a-GaTeSe (atomic ratio Ga:Te:Se = 47:39:14) by an ML model of a learned potential → mass density 4.91 g/cm^3
PbTiO3/LaScO3, (001) orientation, at the in-plane lattice constant of K0.5Ag0.5TaO3 by an ML model of a dielectric-dependent hybrid with spin–orbit coupling (remark: this method failed a lab check) → valence-band offset (first layer minus the second layer) 1.05 eV
trigonal CuCe2Ir3O6 in P-3m1, trigonal, (0001) slab by ML-r2SCAN → vacuum work function 4.85 eV
hexagonal HfScMo4N6 in P6_3mc, hexagonal by ML-PBEsol → modulus of rigidity 171 GPa
monoclinic CoAl2Se4 in P2_1/m, monoclinic by ML-HSE06 → predicted bandgap energy 2.29 eV
monoclinic Na3LiPa2Se6 in C2/m, monoclinic by ML-r2SCAN+rVV10 → average electron effective mass 13.4 mₑ
orthorhombic Na2SiS3 in Cmc2_1, orthorhombic, Na vacancy migration, ion charge: 1, path: the easiest by ML-r2SCAN on a learned potential's paths → barrier height for migration 0.26 eV
orthorhombic Cu2ScO3 in Pnna, orthorhombic by ML-r2SCAN → bulk modulus 134 GPa
MgTe0.75Se0.25/ZnTe, (001) orientation, at the in-plane lattice constant of GaSb by ML-HSE06 with spin–orbit coupling (remark: this method failed a lab check) → conduction-band offset (second layer minus the first layer) -0.06 eV
rhombohedral Ti2O3(0001) on fcc Cu(100), lattice match 2 by ML-r2SCAN+rVV10 (remark: this method failed a lab check) → W_sep 2.08 J/m^2
FeNiB metallic glass (atomic ratio Fe:Ni:B = 82:4:14) by ML-r2SCAN (remark: a learned potential made the glass; the modulus is about 15% above a fully relaxed glass's) → elastic modulus 160 GPa
H-terminated diamond(110)–LaPd5 interface by ML-r2SCAN with HSE06 band edges (remark: this method failed a lab check) → n-SBH 4.33 eV
triclinic Y2(SeO3)3 (yttrium selenite) in P-1, triclinic, at 300 K by ML-r2SCAN → κ_lat without phonon-isotope scattering 1.43 W/m-K
stack of two TaReTe4 monolayers by ML-r2SCAN+rVV10 (remark: this method failed a lab check) → work of separation W_sep 0.347 J/m^2
monoclinic V2O5 (vanadium(V) oxide) in C2/c, monoclinic, O vacancy migration, ion charge: -2, path: the easiest by ML-r2SCAN on a learned potential's paths → barrier height for migration 0.88 eV
MgZnAl4 in Pmmm, (122) surface by ML-PBEsol → vacuum work function 4.02 eV